Approximate values from a learned model for real and hypothetical materials:

* ordered Sr0.5Ca0.5SbF7 (space group C2/c, monoclinic): ML-r2SCAN hole eff. mass 21.9 m_e
* PdFeSi (space group Pnma, orthorhombic), Pd–Fe exchange defect, charge: 0: ML-r2SCAN total energy change on exchanging the positions of two nearby atoms 0.33 eV
* YCuZn2 (space group Cmcm): ML-r2SCAN predicted band-gap energy 0.00 eV
* GaCo2La (space group Pmma, orthorhombic), neutral lanthanum monovacancy, μ_La at the La-rich limit: ML-r2SCAN E_f 2.55 eV